Machine-learning estimates, not calculations

cubic Sc2O3, phosphorus–zirconium complex (P_Sc–Zr_Sc) by ML-DFT-HSE06 -> binding energy (positive if they attract) (P_Sc(-2) + Zr_Sc(+1) → P_Sc–Zr_Sc(-1)) 0.96 eV
monoclinic Ga2O3, indium–zinc complex (In_Ga–Zn_Ga) by surrogate DFT-HSE06 -> binding energy (positive if they attract) (In_Ga(0) + Zn_Ga(0) → In_Ga–Zn_Ga(0)) 0.03 eV
alpha-Al2O3 [R-3c], Ga on O's site next to interstitial Cl by ML-predicted DFT-HSE06 -> binding energy (positive if they attract) (Fermi level at the conduction band's bottom) 0.26 eV
CuAu-type In0.5Ga0.5As, nitrogen–zirconium complex (N_As–Zr_In), an ordered alloy by ML-estimated DFT-HSE06 -> binding energy (positive if they attract) (N_As(0) + Zr_In(+1) → N_As–Zr_In(+1)) 0.05 eV
β-Si3N4, gallium–titanium complex (Ga_Si–Ti_Si) by ML-estimated DFT-HSE06 -> binding energy (positive if they attract) (Ga_Si(0) + Ti_Si(0) → Ga_Si–Ti_Si(0)) 0.04 eV
diamond-cubic Ge [Fd-3m], Zn on Ge's site next to interstitial O by ML-predicted DFT-HSE06 -> binding energy (positive if they attract) (between neutral defects) 0.21 eV
2H-MoS2, germanium–titanium complex (Ge_Mo–Ti_Mo) by estimated DFT-HSE06 -> binding energy (positive if they attract) (Ge_Mo(0) + Ti_Mo(0) → Ge_Mo–Ti_Mo(0)) 0.06 eV
bixbyite In2O3 [Ia-3], Ca on In's site next to Na on In's site by estimated DFT-HSE06 -> binding energy (positive if they attract) (Ca_In(0) + Na_In(+1) → Ca_In–Na_In(+1)) 1.31 eV
3C-SiC [F-43m], cadmium–fluorine complex (Cd_Si–F_Si) by ML-estimated DFT-HSE06 -> binding energy (positive if they attract) (Cd_Si(0) + F_Si(+2) → Cd_Si–F_Si(+2)) 1.97 eV
wurtzite ZnO [P63mc], arsenic–copper complex (As_O–Cu_Zn) by surrogate DFT-HSE06 -> binding energy (positive if they attract) (As_O(+3) + Cu_Zn(+1) → As_O–Cu_Zn(+4)) 1.14 eV
h-BN [P63/mmc], silicon–chlorine complex (Si_B–Cl_i) by ML-estimated DFT-HSE06 -> binding energy (positive if they attract) (Fermi level at mid-gap) 0.89 eV
Si-I, chlorine–lithium complex (Cl_i–Li_i) by surrogate DFT-HSE06 -> binding energy (positive if they attract) (Fermi level at mid-gap) -0.04 eV
2H-WS2 [P63/mmc], molybdenum–tantalum complex (Mo_W–Ta_W) by ML-predicted DFT-HSE06 -> binding energy (positive if they attract) (between neutral defects) -0.16 eV
alpha-GaN, beryllium–hafnium complex (Be_Ga–Hf_Ga) by surrogate DFT-HSE06 -> binding energy (positive if they attract) (Fermi level at mid-gap) 0.59 eV
α-quartz SiO2, vacancy–fluorine complex (V_Si–F_i) by ML-predicted DFT-HSE06 -> binding energy (positive if they attract) (v_Si(-4) + F_i(-1) → v_Si–F_i(-5)) -1.56 eV
α-quartz GeO2 [P3121], Cl on O's site next to interstitial Mn by estimated DFT-HSE06 -> binding energy (positive if they attract) (Cl_O(0) + Mn_i(0) → Cl_O–Mn_i(0)) 1.04 eV
zinc-blende GaSb, hydrogen–oxygen complex (H_i–O_i) by ML-predicted DFT-HSE06 -> binding energy (positive if they attract) (H_i(+1) + O_i(0) → H_i–O_i(+1)) 0.38 eV
InGaZnO4 [P2/m], B on Zn's site next to interstitial F, an ordered alloy by estimated DFT-HSE06 -> binding energy (positive if they attract) (B_Zn(+1) + F_i(+1) → B_Zn–F_i(+2)) 0.35 eV
zinc-blende ZnSe [F-43m], Cl on Se's site next to F on Se's site by estimated DFT-HSE06 -> binding energy (positive if they attract) (between neutral defects) 0.97 eV
zinc-blende GaAs, sodium–silicon complex (Na_Ga–Si_Ga) by surrogate DFT-HSE06 -> binding energy (positive if they attract) (Na_Ga(-2) + Si_Ga(+1) → Na_Ga–Si_Ga(-1)) 0.69 eV
monoclinic ordered Hf0.5Zr0.5O2 [Pc], arsenic–vacancy complex (As_Zr–V_Zr), an ordered alloy by surrogate DFT-HSE06 -> binding energy (positive if they attract) (between neutral defects) 2.95 eV
hexagonal La2O3 [P-3m1], cadmium–iodine complex (Cd_La–I_O) by surrogate DFT-HSE06 -> binding energy (positive if they attract) (Cd_La(-1) + I_O(-1) → Cd_La–I_O(-2)) 1.27 eV
rutile (TiO2), sulfur–chromium complex (S_O–Cr_i) by surrogate DFT-HSE06 -> binding energy (positive if they attract) (between neutral defects) 0.24 eV
tetragonal SrTiO3 [I4/mcm], Al on Ti's site next to Zn on Ti's site by estimated DFT-HSE06 -> binding energy (positive if they attract) (Al_Ti(+1) + Zn_Ti(0) → Al_Ti–Zn_Ti(+1)) 0.69 eV
rhombohedral perovskite LaAlO3, fluorine–nickel complex (F_O–Ni_Al) by ML-estimated DFT-HSE06 -> binding energy (positive if they attract) (F_O(+1) + Ni_Al(0) → F_O–Ni_Al(+1)) 0.25 eV
rutile SnO2 [P42/mnm], defect pair of a Re-on-Sn substitution and a Ta-on-Sn substitution by estimated DFT-HSE06 -> binding energy (positive if they attract) (Re_Sn(+1) + Ta_Sn(+1) → Re_Sn–Ta_Sn(+2)) -0.16 eV
orthorhombic Si2N2O [Cmc21], fluorine–gallium complex (F_O–Ga_N) by surrogate DFT-HSE06 -> binding energy (positive if they attract) (between neutral defects) 2.02 eV
HfSiO4 [I41/amd], Ag on Hf's site next to Sc on Si's site by ML-estimated DFT-HSE06 -> binding energy (positive if they attract) (Ag_Hf(-1) + Sc_Si(0) → Ag_Hf–Sc_Si(-1)) 0.98 eV
zinc-blende ZnS, phosphorus–strontium complex (P_Zn–Sr_Zn) by ML-estimated DFT-HSE06 -> binding energy (positive if they attract) (P_Zn(-1) + Sr_Zn(0) → P_Zn–Sr_Zn(-1)) 0.45 eV
fluorite CeO2, niobium–scandium complex (Nb_Ce–Sc_Ce) by ML-estimated DFT-HSE06 -> binding energy (positive if they attract) (Nb_Ce(0) + Sc_Ce(-1) → Nb_Ce–Sc_Ce(-1)) 0.28 eV
CaF2 [Fm-3m], Ag on Ca's site next to Zn on Ca's site by ML-DFT-HSE06 -> binding energy (positive if they attract) (Ag_Ca(0) + Zn_Ca(0) → Ag_Ca–Zn_Ca(0)) 0.42 eV
wurtzite AlN, zinc–chlorine complex (Zn_Al–Cl_i) by ML-estimated DFT-HSE06 -> binding energy (positive if they attract) (between neutral defects) 3.4 eV